* TaHfLaO6 [P4_2nm, no. 102]: ML-DD-r2SCANH with spin-orbit coupling estimated band gap 6.04 eV
* VCr2Mn2CuS8 [Imm2, no. 44]: ML-HSE06 hybrid DFT estimated band gap 0.00 eV
* Na2GeIr2S6 [C2/m]: ML-GW (G₀W₀@r2SCAN) estimated band gap 2.59 eV
* GaBi25O39 [P1, no. 1]: ML-HSE06 hybrid DFT estimated band gap 3.34 eV